ML-HSE06+SOC predicts that the Al$_{0.625}$In$_{0.375}$As/In$_{0.5625}$Al$_{0.4375}$As$_{0.125}$P$_{0.875}$ interface on a (001) InP substrate (remark: this method failed a lab check) has a ΔE$_{c}$ (In$_{0.5625}$Al$_{0.4375}$As$_{0.125}$P$_{0.875}$ relative to In$_{0.375}$Al$_{0.625}$As) of 0.05 eV. ML-HSE06+SOC gives the Al$_{0.875}$Ga$_{0.125}$As$_{0.1875}$Sb$_{0.8125}$/InP$_{0.75}$As$_{0.25}$ interface on a (001) InP substrate (remark: this method failed a lab check) a ΔE$_{c}$ (InAs$_{0.25}$P$_{0.75}$ relative to Al$_{0.875}$Ga$_{0.125}$As$_{0.1875}$Sb$_{0.8125}$) of -0.74 eV.